Surrogate-model predictions

- Pm-3m VTc(100) on P63/mmc VP(10-10): ML-estimated r²SCAN+rVV10 work of separation (WoS) 3.91 J/m^2
- P63/mmc Sc2O2S(0001) on I4/mmm Ba2ZnN2(001): ML-estimated r²SCAN+rVV10 work of separation (WoS) 0.69 J/m^2
- WC (11-20) with a LaCu₂ (0001) overlayer: ML-estimated r²SCAN+rVV10 work of separation (WoS) 3.36 J/m^2
- Ga (111) with a Hf (10-11) overlayer: ML-estimated r²SCAN+rVV10 work of separation (WoS) 3.28 J/m^2
- TiAl (101)/Sr-terminated cubic perovskite-type SrMoO₃ (001): ML-estimated r²SCAN+rVV10 (remark: this method has passed no lab check, and failed one on pairs that react) interfacial cleavage energy 1.26 J/m^2
- P4/mmm CoPt(100) on Pm-3n Nb3Sn(111): ML-estimated r²SCAN+rVV10 work of separation (WoS) 4.8 J/m^2
- Cmcm YGe3(001) on R-3m NaInSe2(01-12): ML-estimated r²SCAN+rVV10 (remark: this method failed a lab check: work of separation) work of separation (WoS) 0.74 J/m^2
- Pm-3m YAg(111) on P63/mmc Al5C3N(0001): ML-estimated r²SCAN+rVV10 (remark: this method failed a lab check: work of separation) work of separation (WoS) 1.43 J/m^2
- NbRu (111) with an IrSi (010) overlayer: ML-estimated r²SCAN+rVV10 work of separation (WoS) 4.62 J/m^2
- P-31m Ta2N(11-2-1) on Fd-3m LaRh2(111): ML-estimated r²SCAN+rVV10 work of separation (WoS) 2.99 J/m^2
- Ga(010) on LiTaO3(10−10) (lithium niobate structure): ML-estimated r²SCAN+rVV10 (remark: this method failed a lab check: a work of adhesion's change between two substrates) interfacial cleavage energy 0.74 J/m^2
- Sr₃GeO (100) with a Li (100) overlayer: ML-estimated r²SCAN+rVV10 (remark: this method failed a lab check: work of separation) work of separation (WoS) 0.88 J/m^2
- FePt (101) with a ZrAl₃ (001) overlayer: ML-estimated r²SCAN+rVV10 work of separation (WoS) 3.88 J/m^2
- Pm-3m TiRe(100) on P63/mmc Nb2GaC(0001): ML-estimated r²SCAN+rVV10 work of separation (WoS) 5.63 J/m^2
- Fm-3m K2Se(111) on Pn-3m SiC2N4(111): ML-estimated r²SCAN+rVV10 work of separation (WoS) 1 J/m^2
- P-62m Pd2Si(0001) on R-3m SrSn2As2(0001): ML-estimated r²SCAN+rVV10 work of separation (WoS) 1.28 J/m^2